SrCu₃Ag₂P₉ (space group #4) / ML-DFT (r2SCAN) / r2SCAN high-frequency relative permittivity 13
NiTiGeO₅ (space group #2) / ML-r²SCAN+U and HSE06 / high-frequency dielectric constant 4.4
BaSrCu₂S₃ (space group #4) / ML-DFT (r2SCAN) / r2SCAN high-frequency relative permittivity 6.3
BiOF (space group #82) / ML-DFT (r2SCAN) / r2SCAN high-frequency relative permittivity 4.2